Learned estimates of DFT results for known or invented materials (not simulated directly):

Zn(0001) on Al2O3(11−20) (corundum structure) by ML-r2SCAN+rVV10 with HSE06 band edges => E_c − E_F at the interface 2.6 eV
Pt3Ge4IrSe4 [No. 1], neutral Se vacancy defect (VSe), Se-rich by ML-r2SCAN+rVV10 => defect formation enthalpy ΔH_f 2.6 eV
Sc9Lu3C2O22 [No. 13], O self-interstitial (O_i) by ML-r2SCAN with HSE06 band edges (remark: further charges may be stable) => (+1/0) charge transition level above the VBM 0.9 eV
Ir3CuB2 [C2/m] by ML-r2SCAN meta-GGA => predicted E_g 0.0 eV
BaSb2O6 (barium antimonate) [No. 162], F atom occupying an O lattice site (FO), in the growth that favours it most by ML-r2SCAN with HSE06 band edges (remark: further charges may be stable) => defect formation energy E^f for a mid-gap Fermi level 0.0 eV
TlCs3F6 [No. 139], F-on-Tl antisite defect (FTl) by ML-HSE06 hybrid DFT (remark: further charges may be stable) => (+1/0) charge transition level above the VBM 1.1 eV
Ag with Sr in solid solution (900 K) by ML-r2SCAN meta-GGA => ΔG_seg (bulk → GB) -0.8 eV
C12H16AgBF4Ti4O2 [No. 81] by ML-r2SCAN and r2SCAN+rVV10 => low-frequency dielectric constant 5.9
Al4In11(010) surface [No. 2] by ML-r2SCAN meta-GGA => surface energy 0.4 J m⁻²
non-crystalline C34Ca14H15Nb37 (2.603 g/cm3) by ML-r2SCAN+rVV10 (remark: a learned potential made the glass) => Young's modulus (Y) 172 GPa
MnCrZr [No. 74] by ML-r2SCAN meta-GGA => ω_p 2.8 eV
YSc5Al4 [P4/mmm] by ML-r2SCAN meta-GGA => ω_p 2.7 eV